Formula & Theory & Remark & Threshold shift [V] \\
\hline
amorphous SiO$_{2}$/HfO$_{2}$ stack with an oxide layer whose cations are 75% thorium and 25% actinium & ML-r2SCAN & a learned potential made the glass; this method failed a lab check; the HfO2 is largely crystalline & -0.461 \\
amorphous SiO$_{2}$/HfO$_{2}$ stack with an oxide layer whose cations are 50% lanthanum and 50% phosphorus & ML-r2SCAN & a learned potential made the glass; this method failed a lab check; the HfO2 is largely crystalline & -0.490 \\
(Li,Tl)O$_{x}$-inserted amorphous SiO$_{2}$/HfO$_{2}$ at a cation dose of 3.6×10¹⁴ cm⁻² (50% Li, 50% Tl) & ML-r2SCAN & a learned potential made the glass; this method failed a lab check; the HfO2 is largely crystalline & -1.087 \\
amorphous SiO$_{2}$/HfO$_{2}$ stack with an oxide layer whose cations are 75% calcium and 25% boron & ML-r2SCAN & a learned potential made the glass; this method failed a lab check; the HfO2 is largely crystalline & -0.719 \\
amorphous SiO2/HfO2 with an oxide layer of 50% Dy and 50% Gd, at 3.6×10¹⁴ cations/cm² & ML-r2SCAN & a learned potential made the glass; this method failed a lab check; the HfO2 is largely crystalline & -0.416 \\
amorphous SiO2/HfO2 with an oxide layer of 75% Sc and 25% Mo & ML-r2SCAN & a learned potential made the glass; this method failed a lab check; the HfO2 is largely crystalline & -0.146 \\
amorphous SiO2/HfO2 with an oxide layer of 50% Ba and 50% Sm & ML-r2SCAN & a learned potential made the glass; this method failed a lab check; the HfO2 is largely crystalline & -1.003 \\
amorphous SiO$_{2}$/HfO$_{2}$ stack with an oxide layer whose cations are 75% thorium and 25% holmium & ML-r2SCAN & a learned potential made the glass; this method failed a lab check; the HfO2 is largely crystalline & -0.364 \\
amorphous SiO$_{2}$/HfO$_{2}$ stack with an oxide layer whose cations are 75% tellurium and 25% lutetium & ML-r2SCAN & a learned potential made the glass; this method failed a lab check; the HfO2 is largely crystalline & -0.676 \\
amorphous SiO$_{2}$/HfO$_{2}$ stack with an oxide layer whose cations are 75% tin and 25% vanadium & ML-r2SCAN & a learned potential made the glass; this method failed a lab check; the HfO2 is largely crystalline & -0.080 \\
amorphous SiO$_{2}$/HfO$_{2}$ stack with an oxide layer whose cations are 75% sodium and 25% neodymium & ML-r2SCAN & a learned potential made the glass; this method failed a lab check; the HfO2 is largely crystalline & -1.378 \\
amorphous SiO$_{2}$/HfO$_{2}$ stack with an oxide layer whose cations are 50% lanthanum and 50% titanium & ML-r2SCAN & a learned potential made the glass; this method failed a lab check; the HfO2 is largely crystalline & -0.355 \\